Values estimated by a neural network for real and hypothetical materials (not first-principles results).

Crystal & Symmetry & Theory & Bulk elastic modulus [GPa] \\
\hline
Co5IrAl6 & Cmmm & ML-r2SCAN & 194 \\